Properties predicted by machine learning for materials that may not exist:

With an ML model of the study of a defect (r²SCAN, against HSE06's band edges, with one trapped carrier's self-interaction removed), we obtain for Li on Sr's site in Sr3B2N4 in Cmmm (remark: further charges may be stable) a defect formation enthalpy at mid-gap E_F under the growth conditions most favourable to the defect of 1.78 eV.
Calculations on Er3PdSn3 in C2/m, #12 with ML-DFT (r2SCAN) yield a B_0 of 83 GPa.
Calculations on HfO2 covered by crystalline Nb3Mo, interfacial oxygen 7 nm⁻² with ML-DFT (r2SCAN) (remark: a learned potential made the glass) yield an unrelaxed W_sep of 3.01 J m-2.
Calculations on the Rb2Tl4O7 (0001) surface in P-31m, #162 with ML-r²SCAN+rVV10 yield an ionisation energy of 3.80 eV.